InAs/In0.3125Al0.6875As0.75P0.25 on MgS0.75Te0.25(001)
functional: ML-HSE06 with spin–orbit coupling
remark: this method failed a lab check
valence band lineup (InAs measured from In0.3125Al0.6875As0.75P0.25): 0.6 eV

Nb8Hf5C13 in P-3m1, #164
functional: ML-DFT (PBEsol)
enthalpy of formation: -0.8 eV per atom

LiSbS2 in I4_1/amd, #141, neutral S vacancy defect (Vac_{S}), μ_S at the S-rich limit
functional: ML-r2SCAN+rVV10
formation enthalpy: 1.5 eV

FeCoZr metallic glass (atomic ratio Fe:Co:Zr = 49:26:25)
functional: ML-r2SCAN meta-GGA
remark: a learned potential made the glass; the modulus is about 15% above a fully relaxed glass's
Young's modulus of elasticity: 121 GPa

monoclinic Mo5UO16
functional: ML-r2SCAN+U
effective mass (holes): 4 m₀

largely disordered Zr3Rh on amorphous HfO2
functional: ML-r2SCAN meta-GGA
remark: a learned potential made the glass
unrelaxed interfacial separation energy per unit area: 3.9 J/m2

MoN/Si(110) Schottky contact
functional: ML-r2SCAN with HSE06 band edges
remark: this method failed a lab check
n-SBH: 0.4 eV

Al8Co2Ce in Pbam, #55
functional: ML-r2SCAN meta-GGA
plasma frequency: 2.0 eV

PtY2Se4 in P2_1/c, #14
functional: ML-HSE06 hybrid DFT
estimated band gap: 1.5 eV

UFe6O12 in R-3, #148, temperature: 300
functional: ML-r2SCAN meta-GGA
mean κ_lat at 300 K with no phonon–isotope scattering (r2SCAN phonon BTE): 4 W m-1 K-1

Rh(001) deposited on TiSi-terminated Mn5Si3-type Ti5Si3(10−11)
functional: ML-r2SCAN+rVV10
remark: this method failed a lab check
interfacial cleavage energy: 5.3 J/m2

Pd3Sc in Pm-3m, #221, (110) surface plane
functional: ML-r2SCAN meta-GGA
surface energy: 1.8 J/m2

Cu4GeO4 in I4_1/a, #88, (101) surface plane, from the bulk band edges
functional: ML-HSE06 hybrid DFT
ionization potential: 5.9 eV

Ga3Y on amorphous HfO2 with 2 O/nm² between them
functional: ML-r2SCAN meta-GGA
remark: a learned potential made the glass; this method failed a lab check
effective gate work function φm,eff: 3.7 eV

Ag3In/diamond(111) Schottky contact
functional: ML-r2SCAN meta-GGA
energy per unit interface area: 4.0 J/m2

V3Si(100)/polar orthorhombic ZrO2(100) junction
functional: ML-r2SCAN+rVV10
remark: this method failed a lab check
work of separation (WoS): 2.6 J/m2

CaBe2Ga2N4 in Cm, (010) surface, from the bulk band edges
functional: ML-HSE06 hybrid DFT
ionization potential: 5.3 eV

Pmn21 Ag3PS4(010) on P63/mmc SrAgP(0001)
functional: ML-r2SCAN+rVV10 with HSE06 band edges
valence band lineup (Ag3PS4 measured from SrAgP): -2.0 eV

Ga0.75In0.25As/Ga0.625Al0.375P on a (001) Al0.375Ga0.625P substrate
functional: ML-HSE06 with spin–orbit coupling
remark: this method failed a lab check
conduction band lineup (Al0.375Ga0.625P measured from In0.25Ga0.75As): 0.1 eV

Gd2Be6AlSi3Ru6 in P4/mmm
functional: ML-DFT (PBEsol)
modulus of rigidity: 92 GPa

Mg(0001) on YF3(111) (β-YF3 structure)
functional: ML-r2SCAN+rVV10 with HSE06 band edges
n-SBH: 2.8 eV

Pd3Fe7 in P4/nmm, #129, Fe vacancy diffusion, path: the easiest
functional: ML-r2SCAN on a learned potential's paths
migration energy ΔEm: 0.6 eV

amorphous Ge16Sb5As4Se75
functional: ML-r2SCAN+rVV10
remark: a learned potential made the glass
Young's modulus of elasticity: 14 GPa

monolayer GaS on Mo(100)
functional: ML-r2SCAN+rVV10 with HSE06 band edges
remark: this method failed a lab check
n-SBH: 1.5 eV

Y2KF7 in Cmmm, #65, K_Y–Y_K double antisite, charge: 0
functional: ML-r2SCAN meta-GGA
formation energy of a pair of neighbouring anti-site defects: 1.8 eV

Ga4Al4Ta2Zr3Ge8 in I4/mmm, #139
functional: ML-r2SCAN meta-GGA
intrinsic resistivity at 300 K: 27 micro-ohm cm

InAs0.875Sb0.125/AlAs0.25Sb0.75 on In0.625Al0.375As(001)
functional: ML-HSE06 with spin–orbit coupling
remark: this method failed a lab check
conduction band lineup (AlAs0.25Sb0.75 measured from InAs0.875Sb0.125): 1.1 eV

Hf3CsN4 in P-6m2, #187, N vacancy diffusion, path: the easiest
functional: ML-r2SCAN on a learned potential's paths
migration energy ΔEm: 2.3 eV

Pd3Sn on InGaAs2(001)
functional: ML-r2SCAN with HSE06 band edges
remark: this method failed a lab check
n-SBH: 0.0 eV

La4BiSe3 in Pmmm
functional: ML-HSE06 hybrid DFT
estimated band gap: 0.0 eV

In0.125Ga0.875N/In0.25Al0.125Ga0.625N on Al0.5625Ga0.4375N(0001)
functional: ML-HSE06 with spin–orbit coupling
remark: this method failed a lab check
conduction band lineup (In0.25Al0.125Ga0.625N measured from In0.125Ga0.875N): -0.2 eV

Cs2MoO2F4 in Cmc21
functional: ML-r2SCAN meta-GGA
electron effective mass m*: 17 m₀